Machine-learning estimates, not calculations

Calculations on rhombohedral KLaS2(0001) with a tetragonal TaO2(100) overlayer with estimated r2SCAN+rVV10 (remark: this method failed a lab check: work of separation) yield a work per unit area to separate the interface into two free surfaces of 0.39 J/m2.
With estimated r2SCAN+rVV10, we obtain for P63/mmc Ti(0001) on Pnma Ru2Si(001) a work per unit area to separate the interface into two free surfaces of 5.5 J/m2.
Calculations on cubic PbSe(100) with a cubic NiO(100) overlayer with estimated r2SCAN+rVV10 yield a work per unit area to separate the interface into two free surfaces of 0.72 J/m2.
With estimated r2SCAN+rVV10, we obtain for Pm-3m LaMg(100) on P213 RuSi(110) (remark: this method failed a lab check: work of separation) a work per unit area to separate the interface into two free surfaces of 3.14 J/m2.
With estimated r2SCAN+rVV10, we obtain for tetragonal MgTa2O6(100) with a tetragonal CaO2(001) overlayer a work per unit area to separate the interface into two free surfaces of 0.5 J/m2.
With estimated r2SCAN+rVV10, we obtain for rhombohedral CaPtF6(11-20) with a rhombohedral B13C2(01-12) overlayer (remark: this method failed a lab check: work of separation) a work per unit area to separate the interface into two free surfaces of 2.29 J/m2.
With estimated r2SCAN+rVV10, we obtain for orthorhombic SrGa2Te4(010) with a hexagonal Zr(0001) overlayer (remark: this method failed a lab check: work of separation) a work per unit area to separate the interface into two free surfaces of 1.44 J/m2.
With estimated r2SCAN+rVV10, we obtain for Fm-3m Ag(100) on P4132 Nb3Al2C(100) a work per unit area to separate the interface into two free surfaces of 2.44 J/m2.
With estimated r2SCAN+rVV10, we obtain for orthorhombic Bi2TeO6(010) with a cubic GaP(110) overlayer a work per unit area to separate the interface into two free surfaces of 1.43 J/m2.
Calculations on tetragonal NbAs(001) with a cubic Ag(110) overlayer with estimated r2SCAN+rVV10 yield a work per unit area to separate the interface into two free surfaces of 2.72 J/m2.
With estimated r2SCAN+rVV10, we obtain for I4/mmm Cs2HgO2(101) on F-43m AlSb(111)B a work per unit area to separate the interface into two free surfaces of 1.24 J/m2.
Calculations on Pm-3m KMgF3(110) on Fd-3m MgAl2O4(110) with estimated r2SCAN+rVV10 yield a work per unit area to separate the interface into two free surfaces of 2.09 J/m2.
With estimated r2SCAN+rVV10, we obtain for orthorhombic AlInN2(110) [wurtzite (10-10)] with a tetragonal In(110) overlayer (remark: this method failed a lab check: work of separation) a work per unit area to separate the interface into two free surfaces of 1.39 J/m2.
With estimated r2SCAN+rVV10, we obtain for cubic BaO(100) with a hexagonal WN(10-12) overlayer (remark: this method failed a lab check: work of separation) a work per unit area to separate the interface into two free surfaces of 1.69 J/m2.
Calculations on cubic BaZrO3(110) with an orthorhombic Mo2C(101) overlayer with estimated r2SCAN+rVV10 (remark: this method failed a lab check: work of separation) yield a work per unit area to separate the interface into two free surfaces of 1.84 J/m2.
Calculations on cubic Rb2S(110) with a tetragonal AlInP2(001) [zincblende (100)] overlayer with estimated r2SCAN+rVV10 yield a work per unit area to separate the interface into two free surfaces of 0.77 J/m2.